formula, symmetry, system, method, remark, result
cubic HfN (100) deposited on monoclinic TaON (100), -, -, ML-r2SCAN+rVV10 with HSE06 band edges, this method failed a lab check, electron Schottky barrier 0.38 eV
Au₅Sn₂ intermetallic, C2/m, (2 0 1̄) surface, ML-r2SCAN, -, work function Φ 4.60 eV